Estimates for ideal, clean interfaces

formula & theory & remark & result \\
\hline
TiW(100) (Fd-3m) [bcc (100)] covered by Sc3InN(111) (Pm-3m) & ML-estimated r2SCAN+rVV10 & - & ideal work of separation (W_sep) 3.11 J/m^2 \\
CuScS2(11-20) (P3m1) covered by PdSb2(110) (Pa-3) & ML-estimated r2SCAN+rVV10 & this method failed a lab check: work of separation & ideal work of separation (W_sep) 0.99 J/m^2 \\
InGaO3(0001) (P63/mmc) covered by AlAs(100) (F-43m) & ML-estimated r2SCAN+rVV10 & - & ideal work of separation (W_sep) 2.72 J/m^2 \\
Ca2SnO4(111) (Pbam) covered by TaS3(10-2) (P21/m) & ML-estimated r2SCAN+rVV10 & this method failed a lab check: work of separation & ideal work of separation (W_sep) 0.57 J/m^2 \\
CsBr(110) (Pm-3m) covered by Cs2HgO2(001) (I4/mmm) & ML-estimated r2SCAN+rVV10 & - & ideal work of separation (W_sep) 0.21 J/m^2 \\
P63/mmc Cd(0001) on Pm-3m YB6(111) & ML-estimated r2SCAN+rVV10 & - & ideal work of separation (W_sep) 0.92 J/m^2 \\
HoRh(111) (Pm-3m) covered by Sb(0001) (R-3m) & ML-estimated r2SCAN+rVV10 & - & ideal work of separation (W_sep) 2.17 J/m^2 \\
V3Si(110) (Pm-3n) covered by TbMg(110) (Pm-3m) & ML-estimated r2SCAN+rVV10 & - & ideal work of separation (W_sep) 2.9 J/m^2 \\
CuInSe2(101) (I-42d) covered by SbI3(01-12) (R-3) & ML-estimated r2SCAN+rVV10 & - & ideal work of separation (W_sep) 0.33 J/m^2 \\
Im-3m V(100) on P63/mmc AlTi4N3(0001) & ML-estimated r2SCAN+rVV10 & - & ideal work of separation (W_sep) 4.11 J/m^2 \\
AuSn(10-11) (P63/mmc) covered by NbAs2(10-1) (C2/m) & ML-estimated r2SCAN+rVV10 & - & ideal work of separation (W_sep) 1.32 J/m^2 \\
Ge(100) (Fd-3m) covered by ScPt(111) (Pm-3m) & ML-estimated r2SCAN+rVV10 & this method failed a lab check: work of separation & ideal work of separation (W_sep) 2.35 J/m^2 \\
K2PtS2(001) (Immm) covered by YCuO2(10-10) (P63/mmc) & ML-estimated r2SCAN+rVV10 & - & ideal work of separation (W_sep) 0.36 J/m^2 \\
WS2(0001) (P63/mmc) covered by ScPt3(100) (Pm-3m) & ML-estimated r2SCAN+rVV10 & this method failed a lab check: work of separation & ideal work of separation (W_sep) 1.33 J/m^2 \\
Sr(001) on TiSi2(111) (C49 structure) & ML-estimated r2SCAN+rVV10 & this method has passed no lab check, and failed one on pairs that react & separation work 1.69 J/m^2 \\
rutile-structured TiO2(100) with a K(110) overlayer & ML-estimated r2SCAN+rVV10 & this method failed a lab check: a work of adhesion's change between two substrates & separation work 1.06 J/m^2 \\